Estimates from a network trained on simulations for real and hypothetical materials (not simulated directly).

ML-r²SCAN predicts that the (110) surface plane of MgCaPdO<sub>4</sub> [P4<sub>1</sub>22] has a specific surface energy of 1.35 J/m^2.

ML-r²SCAN predicts that SmMg₂H₇ [P4₁2₁2] has a hole effective mass of 1.03 m₀.

ML-HSE06 predicts that a missing gallium atom (v<sub>Ga</sub>) in AlTl<sub>4</sub>GaPd<sub>2</sub>Se<sub>2</sub>S<sub>5</sub> [C2] (remark: further charges may be stable) has a (0/−1) charge transition level above the VBM of 0.34 eV.

ML-r²SCAN predicts that BaMg<sub>5</sub>Ag<sub>2</sub> [Immm] has a bulk modulus K of 37.0 GPa.

ML-r2SCAN+D3 gives non-crystalline Ga<sub>0.35</sub>Mg<sub>0.22</sub>As<sub>0.15</sub>Sb<sub>0.28</sub> (remark: a learned potential made the glass) a predicted energy gap excluding band tails of 1.62 eV.

ML-r2SCAN+rVV10 with HSE06 band edges gives hexagonal Hf<sub>2</sub>S(0001)/cubic CaO(100) (remark: this method failed a lab check) a Schottky barrier height for electrons of 0.78 eV.

ML-r²SCAN gives Ra<sub>2</sub>Pt<sub>3</sub>O<sub>8</sub> [C2/m] a formation energy of -1.39 eV/atom.

ML-r2SCAN+rVV10 with HSE06 band edges gives Pd(001) bonded to MgF<sub>2</sub>(101) a Schottky barrier height for electrons of 3.79 eV.

ML-r2SCAN with HSE06 band edges gives an oxygen interstitial (O<sub>i</sub>) in B<sub>2</sub>Mo<sub>3</sub>O<sub>12</sub> [Pbcn] (remark: further charges may be stable) a (0/−1) charge transition level above the VBM of 3.08 eV.

ML-HSE06+SOC gives an In<sub>x</sub>Ga<sub>1−x</sub>Sb (x = 0.3125)/In<sub>0.25</sub>Al<sub>0.125</sub>Ga<sub>0.625</sub>As<sub>0.125</sub>Sb<sub>0.875</sub> heterostructure, coherently strained to (110)-oriented GaSb (remark: this method failed a lab check) a conduction band discontinuity ΔE<sub>c</sub> (positive if higher in In<sub>0.25</sub>Al<sub>0.125</sub>Ga<sub>0.625</sub>As<sub>0.125</sub>Sb<sub>0.875</sub>) of -0.03 eV.

ML-r2SCAN+rVV10 with HSE06 band edges gives hexagonal HfB<sub>2</sub>(0001)/rhombohedral KPrTe<sub>2</sub>(10-14) (remark: this method failed a lab check; 4f levels left out) a Schottky barrier height for electrons of 0.25 eV.

ML-r²SCAN gives Sc<sub>3</sub>Zr<sub>5</sub> [Pmm2] a predicted energy band gap of 0.00 eV.